Properties predicted by machine learning for materials that may not exist

cubic BaSe (100) with a cubic VH₂ (111) overlayer
functional: ML-r²SCAN+rVV10 with HSE06 band edges
remark: this method failed a lab check
n-SBH: 1.0 eV

amorphous Mg86Al14 oxynitride with 10% N
functional: ML-r2SCAN
remark: a learned potential made the glass
energy of formation: -2.5 eV per atom

CaC₂O₄·2H₂O in C2/c, (100) surface plane
functional: ML-r²SCAN+U+rVV10
surface energy γ: 0.4 J/m^2

NaBeN in I4₁/acd
functional: ML-r2SCAN
shear modulus of elasticity: 46 GPa

amorphous W₀.₇Si₀.₃Ox
functional: ML-r2SCAN
remark: a learned potential made the glass
static dielectric constant ε_0: 8

CaZnGeO₄ in Imma
functional: ML-r2SCAN
B_0: 148 GPa

Zn₃Si₂B₆O₁₆ in P1̄
functional: ML-r2SCAN
m_h*: 5 m_e

hexagonal PdTe (101̄0) on top of trigonal MgBe₂N₂ (101̄1)
functional: ML-r²SCAN+rVV10
remark: this method failed a lab check
work of separation per unit area: 0.4 J/m^2

RaMg2Cr2O8 in C2
functional: ML-HSE06
electronic part of the relative permittivity (ε_el): 3.5

ScIr₂Si₂ in I4/mmm, neutral Si monovacancy (V_{Si}), Si-rich limit
functional: ML-r2SCAN
ΔE_f: 3.0 eV

CaSc₂TiO₆ in R3, Fe on the Sc site (Fe_{Sc})
functional: ML-HSE06
remark: further charges may be stable
(0/-1) charge transition level above the VBM: 3.5 eV

Cs4GeSe4 in P-43n, (210) surface
functional: ML-r2SCAN
valence band maximum below the vacuum level: 3.4 eV

Cu(111) on Ti-ended Ti2AlN(0001) (211 MAX structure)
functional: ML-r²SCAN+rVV10
remark: this method failed a lab check
interface separation energy: 4.4 J/m^2

amorphous Sc-Si-O-N (cation ratio Sc:Si = 72:28, N/(N+O) = 0.21)
functional: ML-r2SCAN
remark: a learned potential made the glass
energy of formation: -3.0 eV per atom

Y₃PtN in Imma
functional: ML-r2SCAN
plasma frequency: 2.5 eV

AlTa₂N₃ in P6₃/mmc
functional: ML-r2SCAN
average electron effective mass: 0.5 m_e